Approximate values from a learned model for known or invented materials.

Within ML-r²SCAN+rVV10, P-3m1 Ag2F(01-11) on P63/mmc Ti2GaC(0001) (remark: this method failed a lab check) is found to have a work of separation of 4.24 J/m².